Estimates, from a fitted model

For each compound: ML-estimated highest phonon frequency [cm⁻¹]; ML-estimated melting temperature [K]; ML-estimated mean atomic volume [Å³]; ML-estimated thermal conductivity [W/(m K)]; ML-estimated bulk modulus B [GPa]
Cr1 S3 Sc1 [No. 62] = 380 1600 18.3 2.33 72
Ca4 O13 Ru3 S1 = 900 1600 12.1 2.79 128
Na3 O8 Ta1 = 880 1000 12.4 1.74 45.1
Sr2NiTeS6 [P21/c] = 410 1000 23 1.08 42.4
Cl2 O11 W6 = 810 1700 13.4 8.9 126
FeNi4O8 = 640 1400 10.0 5.9 156
CsAgF₂.₉Li₀.₁ = 510 840 17.9 1.10 37.9
Ba3LaSb3F24 = 650 880 15.6 1.11 32.9